ML estimates (not simulated directly):

Pd₃P/GaN(000-1)
functional: ML-r²SCAN with HSE06 band edges
remark: this method failed a lab check
electron barrier: 1.61 eV

TiCu/O-terminated diamond(001)
functional: ML-r²SCAN with HSE06 band edges
remark: this method failed a lab check
electron barrier: 2.93 eV